Output of a DFT surrogate for materials that may not exist

We ran ML-r2SCAN+rVV10 on Sc2MoN4 (space group P3m1) and found that its G-modulus is 83 GPa.
We ran ML-r2SCAN+rVV10 on NaThBi<sub>9</sub>Sb<sub>6</sub>S<sub>8</sub> (space group Pm) and found that its G-modulus is 15.6 GPa.
We ran ML-r²SCAN on Mg<sub>2</sub>AgZn (space group Pmmm) and found that its G-modulus is 29.3 GPa.
We ran ML-r2SCAN+U on MnPtF<sub>6</sub> (space group R-3) and found that its G-modulus is 21.9 GPa.